{"formula": "monoclinic La2Zn3Cl12", "sg": "C2/c", "xc": "ML-r2SCAN+rVV10", "estimated band gap Eg [eV]": 4.25}